Estimates, from a fitted model

ML-estimated lattice constant a [angstroms]:
BaTiGe3 (space group P63/mmc) | 6.38
Sm2.84Co0.93Mg2.16 (space group F-43m) | 11.57
Ni44Fe6B32Al18 (space group Pm-3m) | 7.42
Pt4Cu (space group P63/mmc) | 3.625
NaSb0.85Fe0.15F6 (space group Fm-3m) | 9.87
LaTeBrO3 (space group P4/nmm) | 5.641
Sr8Ga10.15Si10Ge25.85 (space group Pm-3n) | 10.28
Cs2TmF4 (space group I4/mmm) | 5.284